Estimated by a model fitted to DFT

Compound & Method & Remark & Separation work [J/m^2] \\
\hline
Li3P(0001) (P6_3/mmc) grown on SrZn2P2(0001) (P-3m1) & ML-predicted r2SCAN+rVV10 & - & 1.52 \\
Co2FeAl(100) (Fm-3m) grown on SnSe2(0001) (P-3m1) & ML-predicted r2SCAN+rVV10 & this method failed a lab check: work of separation & 2.76 \\
Pt(111) (Fm-3m) grown on Sc2O2S(0001) (P6_3/mmc) & ML-predicted r2SCAN+rVV10 & this method failed a lab check: work of separation & 0.99 \\
Ta2Ni(211) (I4/mcm) grown on NiSi(111) (Pnma) & ML-predicted r2SCAN+rVV10 & - & 4.86 \\
FeNi3(111) (Pm-3m) grown on Er2O2Se(0001) (P-3m1) & ML-predicted r2SCAN+rVV10 & this method failed a lab check: work of separation & 1.63 \\
Fe(111) (Im-3m) grown on SrSn2As2(0001) (R-3m) & ML-predicted r2SCAN+rVV10 & - & 2.64 \\
YSi2(001) (I4_1/amd) grown on V(100) (Im-3m) & ML-predicted r2SCAN+rVV10 & - & 4.03 \\
Lu(10-11) (P6_3/mmc) grown on Li3Sb(111) (Fm-3m) & ML-predicted r2SCAN+rVV10 & this method failed a lab check: work of separation & 1.26 \\